Surrogate-model predictions

ferroelectric orthorhombic hafnium oxide, manganese–nitrogen defect pair (Mn_i–N_O) / estimated HSE06 (remark: shallow levels aren't counted) / charge-state transition level (3-/4-) under the CBM 0.23 eV